Estimates, from a fitted model

Columns: ML-estimated band gap energy [eV]; ML-estimated bulk modulus B [GPa]; ML-estimated Debye temperature [kelvin]; ML-estimated linear thermal expansion coefficient [×10⁻⁶ K⁻¹]; ML-estimated melting point [K]
Na2MnH9 is 3.38 22 429 29.5 530
In0.7Al0.3As is 1.07 64 273 5.4 1277
ordered CaAgAs0.5P0.5 is 0.65 71 294 16.6 1547
Na2PtCl0.9I5.1O18 is 2.57 31 230 32.0 664
YTiAlO5 is 3.67 160 625 8.8 2026
LaP2BiO8 is 4.81 100 379 9.6 1474
Na1.95Li0.05Nb4Se4O19 is 3.58 48 360 15.4 1130
N0.25C0.75 is 2.83 40 520 13.1 1065
CsNdS4 (#125) is 2.46 38 227 20.2 1272
K0.41Li3.59WO5 is 4.12 77 445 20.6 1270
K2AgBi0.29Sb0.71Br6 is 2.18 21 143 27.2 706
Na0.9Ag0.1GdSe2 is 2.44 43 223 16.3 1541
Ti1.9Rh0.1Ag2P2S11 is 1.47 33 244 15.1 968
CoAlBr4 is 3.19 14 146 22.2 621
RbGePSe5 is 2.10 18 167 23.0 808
Ga3AgSe2As2 is 1.17 63 261 6.9 1268